# Predictions of a model fitted to DFT

When the (10-10) surface of Al3Cr9Hg3O7 (P63/mmc) is calculated with ML-r2SCAN+rVV10, the γ<sub>surf</sub> is 1.5 J m⁻².
When crystalline Hf3TiN4 on amorphous Al2O3 with 2 O/nm² between them is calculated with ML-DFT-r2SCAN (remark: a learned potential made the glass), the unrelaxed work of separation is 3.7 J m⁻².
When a neutral S vacancy in CaHfBe2Hg2S7 (Pnma) (S-rich) is calculated with ML-DFT-r2SCAN, the E<sub>f</sub> is 1.5 eV.
We ran ML-HSE06 with spin–orbit coupling on Ga<sub>0.3125</sub>Al<sub>0.6875</sub>Sb/GaSb<sub>0.875</sub>As<sub>0.125</sub> grown on InP(001) (remark: this method failed a lab check) and found that its VBO (Al<sub>0.6875</sub>Ga<sub>0.3125</sub>Sb − GaAs<sub>0.125</sub>Sb<sub>0.875</sub>) is -0.2 eV.